an ML model of the study of a defect (r²SCAN, against HSE06's band edges) predicts that an interstitial H atom in rhombohedral InN [R3̄, No. 148] (remark: further charges may be stable) has a defect's formation energy in mid-gap, under the growth that favours it of -0.12 eV. ML-r²SCAN+rVV10 predicts that amorphous Zr44Hf25Pb20Si11 oxide (remark: a learned potential made the glass) has a Young's modulus of 95 GPa. ML-r²SCAN+rVV10 predicts that monoclinic Bi₃SeTe₃ (011) [P2₁/m, No. 11] has a work function of 4.31 eV. ML-r²SCAN predicts that orthorhombic MoNaO₃ (011) [Pnma, No. 62] has a work function of 3.80 eV. ML-r²SCAN gives a neutral Ca vacancy in tetragonal YCaSi₃ [I4mm, No. 107] (calcium-rich environment) a formation energy of 2.09 eV. ML-r²SCAN+U and HSE06 predicts that orthorhombic AlCo₂O₄ [Pmmn, No. 59] has an electronic permittivity of 4.52. ML-r²SCAN predicts that rhombohedral Cu₄Ge₂S (0001) [R3̄m, No. 166] has a work function of 5.11 eV. ML-r²SCAN predicts that Ba2MgGe2O7 [P-421m] has a hole mass of 7.1 m_e. ML-r²SCAN gives rhombohedral Ba₈As₃P₃S [R3̄m, No. 166] a shear modulus of 14.6 GPa. ML-HSE06 with spin-orbit coupling where it matters, over all directions predicts that Tm3Ag3Sb4 [I-43d] has an electron effective mass of 0.28 electron masses. ML-r²SCAN+rVV10 gives amorphous Hf63Nb16Y15Zr6 oxide (remark: a learned potential made the glass) a formation energy of -3.61 eV/atom. ML-r²SCAN predicts that a single Nb ↔ Pd site swap in hexagonal Pd₄Nb₃ [P6₃/m, No. 176] (charge: 0) has an energy to exchange two nearby atoms of 1.15 eV. ML-r²SCAN gives cubic TaSeBr [F4̄3m, No. 216] a predicted band gap of 0.37 eV. ML-r²SCAN gives tetragonal In₆AgBa [P4/mmm, No. 123] a shear modulus of 18.8 GPa. an ML model of a dielectric-dependent hybrid + spin-orbit coupling predicts that the interface of β-Al₀.₂₅In₀.₅Ga₁.₂₅O₃ with β-AlInₓGa₁₋ₓO₃ (x = 0.5), pseudomorphic on β-Al₀.₅In₀.₂₅Ga₁.₂₅O₃(010) (remark: this method failed a lab check) has a hole barrier from the first layer into the second of 0.19 eV. ML-r²SCAN gives orthorhombic Ir₃Fe₇ (115) [Amm2, No. 38] an adsorption energy of O by r2SCAN of -0.87 eV. an ML model of a dielectric-dependent hybrid + spin-orbit coupling gives the interface of SrₓPb₁₋ₓZrO₃ (x = 0.5) with BaZrₓSn₁₋ₓO₃ (x = 0.5), pseudomorphic on BiAl₀.₅Lu₀.₅O₃(001) (remark: this method failed a lab check) an electron barrier from the first layer into the second of 1.14 eV. ML-r²SCAN+rVV10 predicts that a-B₄₀N₂₆C₂₀H₁₄ (mass density 2.429 g cm⁻³) (remark: a learned potential made the glass) has a Young's modulus of 280 GPa. ML-HSEsol gives ZnSb16Ge7Te32 [I-4] a predicted band gap of 0.51 eV. ML-DD-RSH-CAM gives monoclinic AlNa₃O₃ [P2₁/c, No. 14] a predicted band gap of 7.31 eV. ML-r²SCAN+rVV10 gives a-Si₀.₉₁Al₀.₀₉O₀.₈₉₇N₀.₇₀₅ (remark: a learned potential made the glass) a Young's modulus of 154 GPa. ML-r²SCAN gives orthorhombic Mo₁₂VZr₃ [Ima2, No. 46] a plasma frequency of 5.16 eV. an ML model of a dielectric-dependent hybrid + spin-orbit coupling gives the interface of BaₓCa₁₋ₓSnO₃ (x = 0.5) with BaₓPb₁₋ₓSnO₃ (x = 0.5), pseudomorphic on Ba₀.₅Pb₀.₅SnO₃(001) (remark: this method failed a lab check) a hole barrier from the first layer into the second of -0.55 eV. ML-r²SCAN+rVV10 predicts that two-layer Ta₂S₃ (remark: this method failed a lab check) has a work of separation of 0.368 J/m². ML-HSE06 predicts that a-(Al₂O₃)₀.₃₀₆(Sc₂O₃)₀.₃₀₆(SiO₂)₀.₃₂₃(CaO)₀.₀₆₅ (remark: a learned potential made the glass) has a predicted gap with tail states of 5.45 eV. ML-r²SCAN predicts that a single Fe ↔ Ti site swap in orthorhombic FeTi₃As₂ [Pnma, No. 62] (charge: 0) has an energy to exchange two nearby atoms of 1.46 eV. ML-r²SCAN+rVV10 predicts that I4/mcm CuAl2(110) on P63mc InN(0001)A (remark: this method failed a lab check) has a work of separation of 2.93 J/m². ML-r²SCAN+rVV10 with HSE06 band edges predicts that the YF₃ (001) (β-YF3 structure)–Cu (111) interface has an electron barrier of 4.50 eV. ML-r²SCAN predicts that tetragonal Sr₅YbSiRuF₁₁ [P4/nmm, No. 129] has a shear modulus of 34.9 GPa. ML-r²SCAN+rVV10 predicts that triclinic Mg₂La₂AcNaTe₇ (001) [P1, No. 1] (from the bulk band edges) has an ionization energy of 4.72 eV. ML-r²SCAN+U predicts that triclinic NiMn₂SrGe₂O₈ [P1̄, No. 2] has a hole mass of 8.5 m_e. ML-r²SCAN gives orthorhombic Zn₂ClAs [Pna2₁, No. 33] an electronic permittivity of 6.05.